Surrogate-model predictions for possibly hypothetical materials (not simulated directly).

We ran ML-DD-r2SCANH with spin-orbit coupling on Ba₅O₁₅Sb₄ in P3̄m1 and found that its DD-r²SCANH direct–fundamental gap difference Eg,dir − Eg is 0.003 eV.
We ran ML-DD-r2SCANH with spin-orbit coupling on O₅PTa in P2/m and found that its DD-r²SCANH direct–fundamental gap difference Eg,dir − Eg is 0.038 eV.
We ran ML-DD-r2SCANH with spin-orbit coupling on AsNbO₅ in Cc and found that its DD-r²SCANH direct–fundamental gap difference Eg,dir − Eg is 0.054 eV.
We ran ML-DD-r2SCANH with spin-orbit coupling on Lu₂MgTe₄ in I4̄ and found that its DD-r²SCANH direct–fundamental gap difference Eg,dir − Eg is 0.078 eV.
When Cs₃KO₆Ti₂ in P6₃/mcm is calculated with ML-DD-r2SCANH with spin-orbit coupling, the DD-r²SCANH direct–fundamental gap difference Eg,dir − Eg is 0.017 eV.
When Ca₂O₈SrV₂ in R3̄ is calculated with ML-DD-r2SCANH, the DD-r²SCANH direct–fundamental gap difference Eg,dir − Eg is 0.032 eV.
We ran ML-DD-r2SCANH with spin-orbit coupling on Ba2CaWO6 in C2/m and found that its DD-r²SCANH direct–fundamental gap difference Eg,dir − Eg is 0.053 eV.
When Ge₂O₇Sc₂ in P2₁/c is calculated with ML-DD-r2SCANH with spin-orbit coupling, the DD-r²SCANH direct–fundamental gap difference Eg,dir − Eg is 0.020 eV.
When K₃N₂Na₃O₈ in Pbcn is calculated with ML-DD-r2SCANH with spin-orbit coupling, the DD-r²SCANH direct–fundamental gap difference Eg,dir − Eg is 0.000 eV.
We ran ML-DD-r2SCANH with spin-orbit coupling on La3CuSiTe7 in P63 and found that its DD-r²SCANH direct–fundamental gap difference Eg,dir − Eg is 0.199 eV.
We ran ML-DD-r2SCANH on Bi₂F₃GaO₃ in Pna2₁ and found that its DD-r²SCANH direct–fundamental gap difference Eg,dir − Eg is 0.087 eV.
We ran ML-DD-r2SCANH on InO₃Tm in P6₃cm (remark: 4f levels left out) and found that its DD-r²SCANH direct–fundamental gap difference Eg,dir − Eg is 0.157 eV.